ML-r²SCAN predicts that amorphous Si49Co33Al18 oxynitride with 9% N (remark: a learned potential made the glass) has a static dielectric constant of 6.79.
ML-r²SCAN predicts that a-(Al₂O₃)₀.₃₇₁(HfO₂)₀.₅₇₁(Ta₂O₅)₀.₀₅₇ (remark: a learned potential made the glass) has a static dielectric constant of 13.8.
ML-r²SCAN predicts that a-(HfO₂)₀.₄₉(TiO₂)₀.₄₁(ZrO₂)₀.₁ (remark: a learned potential made the glass) has a static dielectric constant of 23.2.
ML-r²SCAN predicts that a-(SiO₂)₀.₇₀₁(Li₂O)₀.₂₆₆(B₂O₃)₀.₀₃₂ (remark: a learned potential made the glass) has a static dielectric constant of 5.65.
ML-r²SCAN predicts that a-WO₁.₇₉₂N₀.₈₀₅ (remark: a learned potential made the glass) has a static dielectric constant of 16.0.
ML-r²SCAN gives amorphous B72Bi11Ti11Zn6 oxide (remark: a learned potential made the glass) a static dielectric constant of 7.6.
ML-r²SCAN gives a-(ZrO₂)₀.₆₅(MgO)₀.₂₇(SiO₂)₀.₀₈ (remark: a learned potential made the glass) a static dielectric constant of 19.0.
ML-r²SCAN predicts that a-P₂₃Se₇₇ (at.%) (remark: a learned potential made the glass) has a static dielectric constant of 9.8.
ML-r²SCAN predicts that a-(ZnO)₀.₆₉(Ta₂O₅)₀.₁₇(SiO₂)₀.₁₄ (remark: a learned potential made the glass) has a static dielectric constant of 13.9.
ML-r²SCAN gives a-(In₂O₃)₀.₅₂₇(ZnO)₀.₂₇₅(GeO₂)₀.₁₉₈ (remark: a learned potential made the glass) a static dielectric constant of 14.9.
ML-r²SCAN predicts that amorphous Ge19Si21Sb7Se53 (remark: a learned potential made the glass) has a static dielectric constant of 11.4.
ML-r²SCAN gives amorphous La50Bi50 oxide (remark: a learned potential made the glass) a static dielectric constant of 22.6.
ML-r²SCAN gives amorphous Al47Si31Ni22 oxide (remark: a learned potential made the glass) a static dielectric constant of 7.24.
ML-r²SCAN gives amorphous Hf64Al30Ti6 oxide (remark: a learned potential made the glass) a static dielectric constant of 16.6.
ML-r²SCAN gives amorphous In49Zn48Ge3 oxide (remark: a learned potential made the glass) a static dielectric constant of 14.5.
ML-r²SCAN gives amorphous Cu81Al12W7 oxide (remark: a learned potential made the glass) a static dielectric constant of 13.2.
ML-r²SCAN predicts that a-(TiO₂)₀.₆₆(HfO₂)₀.₃₄ (remark: a learned potential made the glass) has a static dielectric constant of 26.0.
ML-r²SCAN gives a-(TiO₂)₀.₇₃₄(La₂O₃)₀.₂₆₆ (remark: a learned potential made the glass) a static dielectric constant of 25.7.
ML-r²SCAN predicts that a-Bi₁₆Sb₇₅S₉ (at.%) (remark: a learned potential made the glass) has a static dielectric constant of 40.7.
ML-r²SCAN predicts that a-(ZnO)₀.₆₃₉(In₂O₃)₀.₂₂₄(Al₂O₃)₀.₀₈₂(Ga₂O₃)₀.₀₅₄ (remark: a learned potential made the glass) has a static dielectric constant of 13.3.
ML-r²SCAN predicts that a-Ta₀.₇₂P₀.₂₈O₁.₈₁₈N₀.₄₅₅ (remark: a learned potential made the glass) has a static dielectric constant of 15.2.
ML-r²SCAN predicts that amorphous Al72Si23Zr5 oxynitride with 35% N (remark: a learned potential made the glass) has a static dielectric constant of 9.4.
ML-r²SCAN gives a-(SiO₂)₀.₇₂₆(B₂O₃)₀.₁₁₇(GeO₂)₀.₁₅₆ (remark: a learned potential made the glass) a static dielectric constant of 3.91.
ML-r²SCAN predicts that amorphous Sn43In31Zn21Hf5 oxide (remark: a learned potential made the glass) has a static dielectric constant of 15.6.
ML-r²SCAN predicts that a-(SnO₂)₀.₅₈₃(Ga₂O₃)₀.₁₉(ZnO)₀.₂₂₆ (remark: a learned potential made the glass) has a static dielectric constant of 13.8.
ML-r²SCAN gives a-Al₃₁N₃₈H₃₁ (at.%, 2.581 g/cc) (remark: a learned potential made the glass) a static dielectric constant of 7.40.
ML-r²SCAN predicts that a-(Al₂O₃)₀.₄₈₁(SiO₂)₀.₄₃(ZrO₂)₀.₀₈₉ (remark: a learned potential made the glass) has a static dielectric constant of 7.6.
ML-r²SCAN gives a-(PbO)₀.₉₈₅(Y₂O₃)₀.₀₁₅ (remark: a learned potential made the glass) a static dielectric constant of 19.1.
ML-r²SCAN gives amorphous Al46Hf42Mg12 oxide (remark: a learned potential made the glass) a static dielectric constant of 13.5.
ML-r²SCAN gives a-(Al₂O₃)₀.₃₆₉(La₂O₃)₀.₂₇(SiO₂)₀.₃₆₁ (remark: a learned potential made the glass) a static dielectric constant of 12.6.
ML-r²SCAN predicts that amorphous Bi75Ba25 oxide (remark: a learned potential made the glass) has a static dielectric constant of 18.7.
ML-r²SCAN gives amorphous Ga₃₅Sn₂₉Ge₃₆ alloy (at.%) (remark: a learned potential made the glass) a static dielectric constant of 24.5.